These calculated values have been blurred a little, so none is exact

zinc-blende SiGe, Sn on the Ge sublattice paired with the Ga-on-Si substitution at nearest-neighbour distance, an ordered alloy
functional: approximate HSE06
remark: Sn_Ge(0) can rearrange into a lower defect
reaction energy gain for Ga_Si(-1) + Sn_Ge(0) → Ga_Si–Sn_Ge(-1): -0.1 eV

SiC in P63mc, substitutional O on the Si sublattice diffusing with a Si vacancy with charge 0, 4H, unpaired electrons: 2
functional: approximate r2SCAN
remark: In r2SCAN the search met a form with two or more host atoms on other elements' sites, 5.6 eV under the path's top; The r2SCAN search in 96 sites also met a path whose top is at only about 6.6 eV; If the spin changes on the way, to 0 unpaired electrons, the barrier in r2SCAN could be as low as 5.44 eV; If the spin changes on the way, to 0 unpaired electrons, the barrier in HSE06 could be as low as 5.82 eV, or lower if opposite spins part; In r2SCAN, in the smaller cell, this record's own spin lies at only 6.23 eV at the highest saddle of the path with 0 unpaired electrons
migration enthalpy (within the (0 0 1) plane): 7.66 eV

hexagonal La2O3, Hf_La-V_O pair
functional: approximate HSE06
transition level below conduction band (+2/+1): 0.98 eV

monoclinic ZrO2 in P21/c, substitutional F on the O sublattice next to N on the O site
functional: approximate HSE06
remark: F_O–N_O(+6) may not be converged
complex binding energy for total charge +6: -0.66 eV